A fitted model's guesses for known or invented materials (not first-principles results)

crystal	theory	remark	electron Schottky barrier [eV]
WB on InAlAs2(110)	ML-r²SCAN with HSE06 band edges	this method failed a lab check	0.3
MgAg–c-BN(110) interface	ML-r²SCAN with HSE06 band edges	this method failed a lab check	2.1
WN on Cd2SeTe(001)	ML-r²SCAN with HSE06 band edges	this method failed a lab check	0.0
LaB6–InGaAs2(110) interface	ML-r²SCAN with HSE06 band edges	this method failed a lab check	-0.1
NbRh3–BAs(110) interface	ML-r²SCAN with HSE06 band edges	this method failed a lab check	1.5
NbAu2 on Cd2SeTe(001)	ML-r²SCAN with HSE06 band edges	this method failed a lab check	0.1
ZrNi on H-terminated diamond(001)	ML-r²SCAN with HSE06 band edges	this method failed a lab check	4.1
Ta3Sn–GaN(0001) interface	ML-r²SCAN with HSE06 band edges	this method failed a lab check	0.5
ZrRu2–c-BN(110) interface	ML-r²SCAN with HSE06 band edges	this method failed a lab check	2.9
LaC2–GaN(10-10) interface	ML-r²SCAN with HSE06 band edges	this method failed a lab check	0.9
HfNi2Ga–SiGe(001) interface	ML-r²SCAN with HSE06 band edges	this method failed a lab check	0.6
ZrMo2–O-terminated diamond(001) interface	ML-r²SCAN with HSE06 band edges	this method failed a lab check	3.4